{"compound": "amorphous B0.5Si0.5O0.7N0.7 on GaN", "method": "ML-r2SCAN with hybrid band edges", "remark": "a learned potential made the glass; this method failed a lab check", "ΔEc (B0.5Si0.5O0.7N0.7 relative to GaN) [eV]": 3.64}